{"formula": "cubic Mg3 O6 Rh1", "sg": "No. 206", "xc": "ML-r2SCAN", "electron effective mass [mₑ]": 2.9}
{"formula": "monoclinic Ag2 Te3 Zr1", "sg": "No. 11", "xc": "ML-HSE06", "predicted energy band gap [eV]": 0.57}
{"formula": "melt-quenched amorphous silicon indium oxynitride (Si0.9In0.1O0.205N1.163)", "xc": "ML-r²SCAN with HSE06's shift", "remark": "a learned potential made the glass; this method failed a lab check", "predicted Tauc band gap [eV]": 4.01}
{"formula": "amorphous Si96Al4 oxide", "xc": "ML-r2SCAN", "remark": "a learned potential made the glass", "static relative permittivity εr": 3.84}
{"formula": "trigonal Al1 F6 Li1 Mg1", "sg": "No. 163", "case": "T = 300 K", "xc": "ML-r2SCAN", "lattice thermal conductivity κ_pure of isotopically pure material [W/(m K)]": 7.0}
{"formula": "trigonal Co2 Lu1 O6", "sg": "No. 162", "case": "(2-1-11) slab", "xc": "ML-RPBE", "E_ads(C) from RPBE [eV]": 2.79}
{"formula": "melt-quenched amorphous aluminum silicon oxynitride (Al0.91Si0.09O0.872N0.449)", "xc": "ML-r2SCAN", "remark": "a learned potential made the glass", "static relative permittivity εr": 9.0}
{"formula": "Mn8VCu7Sb7S31", "sg": "Imma", "xc": "ML-HSE06", "predicted energy band gap [eV]": 0.16}
{"formula": "monoclinic Br1 I1 Nb1 O1", "sg": "No. 5", "xc": "ML-r2SCAN", "mh* [mₑ]": 4.3}
{"formula": "amorphous Mo52Si32Al16 oxide", "xc": "ML-r2SCAN", "remark": "a learned potential made the glass", "static relative permittivity εr": 7.24}
{"formula": "cubic Ba2 Cr1 Nb1 O6", "sg": "No. 225", "xc": "ML-r²SCAN+U", "mh* [mₑ]": 3.3}
{"formula": "tetragonal Au1 Ge8 N4 Pd1 Zn2", "sg": "No. 119", "xc": "ML-r2SCAN", "K0 [GPa]": 118}
{"formula": "amorphous Y55B45 oxide", "xc": "ML-r²SCAN+rVV10", "remark": "a learned potential made the glass", "Young's modulus of elasticity [GPa]": 95}
{"formula": "LaScO3 (010)/Pb (001) interface", "xc": "ML-r²SCAN+rVV10", "remark": "this method failed a lab check", "ideal work of separation (W_sep) [J/m²]": 0.94}
{"formula": "orthorhombic Ca3 Co2 Fe2 Mg1 O10", "sg": "No. 46", "xc": "ML-r2SCAN", "mh* [mₑ]": 1.33}
{"formula": "amorphous Ti0.8Al0.2O1.9 on 4H-SiC", "xc": "ML-r²SCAN with hybrid band edges", "remark": "a learned potential made the glass; this method failed a lab check", "barrier height for electrons going from 4H-SiC to Ti0.8Al0.2O1.9 [eV]": -0.31}